# Values estimated by a neural network

ML-r2SCAN run on Ca5Au3 in I4/mcm, Au and Ca on each other's sites, charge: 0 finished: site-exchange energy for two neighboring atoms = 1.80 eV
ML-r2SCAN run on K2UO2Se2 in C2/m, No. 12, single K ↔ U site swap, charge: 0 finished: site-exchange energy for two neighboring atoms = 4.31 eV
ML-r2SCAN run on Mg8Rh4Sb in Fd-3m, No. 227, single Mg ↔ Rh site swap, charge: 0 finished: site-exchange energy for two neighboring atoms = 1.67 eV
ML-r2SCAN run on Ac2Mn2O3Se2 in I4/mmm, No. 139, single Ac ↔ Mn site swap, charge: 0 finished: site-exchange energy for two neighboring atoms = 3.14 eV
ML-r2SCAN+U run on BiMnO3 in P2_1/m, No. 11, single Bi ↔ Mn site swap, charge: 0 finished: site-exchange energy for two neighboring atoms = 1.82 eV
ML-r2SCAN run on Gd4Cr4SiO20 in C2/m, Si and Cr on each other's sites, charge: 0 finished: site-exchange energy for two neighboring atoms = 1.24 eV
ML-r2SCAN+U run on Ni3V2O7 in Cmc2_1, No. 36, single V ↔ Ni site swap, charge: 0 finished: site-exchange energy for two neighboring atoms = 0.75 eV
ML-r2SCAN run on Ca4FeCu4Pt3C4 in I4/mmm, Ca and Fe on each other's sites, charge: 0 finished: site-exchange energy for two neighboring atoms = 3.20 eV
ML-r2SCAN+rVV10 run on Rb3Pm2ErTe6 in C2/m, No. 12, single Er ↔ Pm site swap, charge: 0 finished: site-exchange energy for two neighboring atoms = -0.03 eV
ML-r2SCAN+U run on Li4Co3CrO8 in R-3m, No. 166, single Li ↔ Cr site swap, charge: 0 finished: site-exchange energy for two neighboring atoms = 1.41 eV
ML-r2SCAN run on CaRu2Ge2 in I4/mmm, No. 139, single Ge ↔ Ru site swap, charge: 0 finished: site-exchange energy for two neighboring atoms = 3.13 eV
ML-r2SCAN run on Mg7Sc6TiO18 in P3, No. 143, single Mg ↔ Sc site swap, charge: 0 finished: site-exchange energy for two neighboring atoms = 0.31 eV
ML-r2SCAN run on HfNiPdIn in F-43m, No. 216, single Pd ↔ Hf site swap, charge: 0 finished: site-exchange energy for two neighboring atoms = 1.32 eV
ML-r2SCAN run on YHf4Al5 in P4/mmm, No. 123, single Hf ↔ Y site swap, charge: 0 finished: site-exchange energy for two neighboring atoms = 0.22 eV
ML-r2SCAN run on Hf2N2S in P-3m1, No. 164, single N ↔ S site swap, charge: 0 finished: site-exchange energy for two neighboring atoms = 4.65 eV
ML-r2SCAN run on La2PoO5 in P4/n, La and Po on each other's sites, charge: 0 finished: site-exchange energy for two neighboring atoms = 1.00 eV
ML-r2SCAN run on Ni4Cu2Zn in C2/m, No. 12, single Ni ↔ Cu site swap, charge: 0 finished: site-exchange energy for two neighboring atoms = -0.10 eV
ML-r2SCAN+rVV10 run on Be4Al4As4SeS3 in P-1, No. 2, single Al ↔ Be site swap, charge: 0 finished: site-exchange energy for two neighboring atoms = 0.38 eV
ML-r2SCAN run on SrSnN2 in I-42d, No. 122, single Sr ↔ Sn site swap, charge: 0 finished: site-exchange energy for two neighboring atoms = 3.65 eV
ML-r2SCAN run on AuTiO2 in Pna2_1, No. 33, single Au ↔ Ti site swap, charge: 0 finished: site-exchange energy for two neighboring atoms = 3.02 eV
ML-r2SCAN run on NiGaSi in P4/nmm, No. 129, single Si ↔ Ga site swap, charge: 0 finished: site-exchange energy for two neighboring atoms = 0.37 eV
ML-r2SCAN run on GeC in P6_3mc, No. 186, single C ↔ Ge site swap, charge: 0 finished: site-exchange energy for two neighboring atoms = 5.67 eV
ML-r2SCAN run on Sc3IrO in Pm-3m, No. 221, single Ir ↔ Sc site swap, charge: 0 finished: site-exchange energy for two neighboring atoms = 4.15 eV
ML-r2SCAN run on CaAg4As2 in R-3m, Ag and As on each other's sites, charge: 0 finished: site-exchange energy for two neighboring atoms = 1.60 eV